# Output of a DFT surrogate for materials that may not exist (not calculations)

[ML-r²SCAN+rVV10] HfO2–Nb2O5–La2O3–SiO2 glass (57.7 mol% HfO2, 23.5 mol% Nb2O5, 10.7 mol% La2O3, 8.1 mol% SiO2) (remark: a learned potential made the glass): Young's modulus = 101 GPa
[ML-r²SCAN+rVV10] amorphous Nb81Sc19 oxide (remark: a learned potential made the glass): Young's modulus = 76 GPa
[ML-DFT (r2SCAN)] Nb57Ge43 glass (remark: a learned potential made the glass; the modulus is about 15% above a fully relaxed glass's): Young's modulus = 143 GPa
[ML-r²SCAN+rVV10] amorphous Si80Mg20 oxynitride with 62% N (remark: a learned potential made the glass): Young's modulus = 177 GPa
[ML-r²SCAN+rVV10] Ta2O5–La2O3 glass (71 mol% Ta2O5, 29 mol% La2O3) (remark: a learned potential made the glass): Young's modulus = 85 GPa
[ML-r²SCAN+rVV10] Si0.93P0.07O0.81N0.81 glass (remark: a learned potential made the glass): Young's modulus = 160 GPa
[ML-r²SCAN+rVV10] Se81S9Si6As4 glass (remark: a learned potential made the glass): Young's modulus = 12 GPa
[ML-r²SCAN+rVV10] amorphous Co57N25Si18 at 2.249 g/cm³ (remark: a learned potential made the glass): Young's modulus = 183 GPa
[ML-r²SCAN+rVV10] amorphous Al70Si14Hf9La7 oxynitride with 35% N (remark: a learned potential made the glass): Young's modulus = 161 GPa
[ML-r²SCAN+rVV10] Te68Sb23Ag9 glass (remark: a learned potential made the glass): Young's modulus = 24 GPa
[ML-r²SCAN+rVV10] Al2O3–GeO2–SnO2 glass (29.9 mol% Al2O3, 35.1 mol% GeO2, 35.1 mol% SnO2) (remark: a learned potential made the glass): Young's modulus = 126 GPa
[ML-r²SCAN+rVV10] Te41Se31B28 glass (remark: a learned potential made the glass): Young's modulus = 20 GPa
[ML-DFT (r2SCAN)] non-crystalline Mo55P30Co15 (remark: a learned potential made the glass; the modulus is about 15% above a fully relaxed glass's): Young's modulus = 194 GPa
[ML-r²SCAN+rVV10] Al0.73Y0.27O1.09N0.27 glass (remark: a learned potential made the glass): Young's modulus = 142 GPa
[ML-r²SCAN+rVV10] amorphous Ga14Te86 (remark: a learned potential made the glass): Young's modulus = 21 GPa
[ML-r²SCAN+rVV10] amorphous Sn67Si22Ga11 oxide (remark: a learned potential made the glass): Young's modulus = 106 GPa
[ML-DFT (r2SCAN)] Ge82B13Y5 glass (remark: a learned potential made the glass; the modulus is about 15% above a fully relaxed glass's): Young's modulus = 86 GPa
[ML-DFT (r2SCAN)] non-crystalline Cu86Ni9La5 (remark: a learned potential made the glass; the modulus is about 15% above a fully relaxed glass's): Young's modulus = 82 GPa
[ML-r²SCAN+rVV10] C59H6N18Si17 glass (3.021 g/cc) (remark: a learned potential made the glass): Young's modulus = 371 GPa
[ML-DFT (r2SCAN)] amorphous Co65Nb35 (remark: a learned potential made the glass; the modulus is about 15% above a fully relaxed glass's): Young's modulus = 150 GPa
[ML-r²SCAN+rVV10] amorphous In59Mg41 oxide (remark: a learned potential made the glass): Young's modulus = 115 GPa
[ML-r²SCAN+rVV10] HfO2–TeO2–TiO2–PbO glass (31 mol% HfO2, 27 mol% TeO2, 27 mol% TiO2, 15 mol% PbO) (remark: a learned potential made the glass): Young's modulus = 73 GPa
[ML-r²SCAN+rVV10] SnO2–Ga2O3–ZrO2 glass (82 mol% SnO2, 9.3 mol% Ga2O3, 8.7 mol% ZrO2) (remark: a learned potential made the glass): Young's modulus = 131 GPa
[ML-DFT (r2SCAN)] amorphous Fe68B15W9Al8 (remark: a learned potential made the glass; the modulus is about 15% above a fully relaxed glass's): Young's modulus = 166 GPa